Estimates for ideal, clean interfaces

## hafnium diboride (0001) on Sr2ZnN2(001)
ML-r²SCAN+rVV10 results
remark: this method failed a lab check: work of separation
work of separation: 2.1 J/m²

## Im-3m Li(110) on I-42d CuInS2(110)
ML-r²SCAN+rVV10 results
remark: this method failed a lab check: work of separation
work of separation: 1.7 J/m²

## LiPb(10-11) on niobium phosphide (001)
ML-r²SCAN+rVV10 results
work of separation: 2.4 J/m²

## nickel monoaluminide (110)/ditungsten boride (101) (CuAl2 type) interface
ML-r²SCAN+rVV10 results
remark: this method has passed no lab check, and failed one on pairs that react
work of separation: 4 J/m²

## CuRhO2(10-14) on lutetium orthovanadate (100)
ML-r²SCAN+rVV10 results
work of separation: 0.8 J/m²

## Zr3O(10-11) on silicon(100)
ML-r²SCAN+rVV10 results
remark: this method failed a lab check: work of separation
work of separation: 3.5 J/m²

## Cr5B3(101) on Nb3Te(110)
ML-r²SCAN+rVV10 results
work of separation: 5.7 J/m²

## CuPd(110) on Ti-ended TiB2(0001) (aluminium diboride structure)
ML-r²SCAN+rVV10 results
remark: this method has passed no lab check, and failed one on pairs that react
work of separation: 4.9 J/m²

## copper(100) on VIr3(110)
ML-r²SCAN+rVV10 results
work of separation: 3.9 J/m²

## CuAu3(110) on Ta3Al2C(110)
ML-r²SCAN+rVV10 results
work of separation: 4.1 J/m²

## cerium(111)/tantalum disilicide (10−11) (C40 type) interface
ML-r²SCAN+rVV10 results
remark: this method has passed no lab check, and failed one on pairs that react
work of separation: 3.1 J/m²

## I4/mcm Cr5B3(112) on P42/mnm RuO2(110)
ML-r²SCAN+rVV10 results
work of separation: 4.3 J/m²

## zirconium monosulfide (001) on tantalum digermanide (10-11)
ML-r²SCAN+rVV10 results
work of separation: 1.2 J/m²

## Nb3B4(101) on gold(100)
ML-r²SCAN+rVV10 results
work of separation: 3.3 J/m²

## KGa3(112) on lanthanum oxyfluoride (100)
ML-r²SCAN+rVV10 results
work of separation: 0.7 J/m²

## nickel(111) on YNiSb(110)
ML-r²SCAN+rVV10 results
remark: this method failed a lab check: work of separation
work of separation: 2.8 J/m²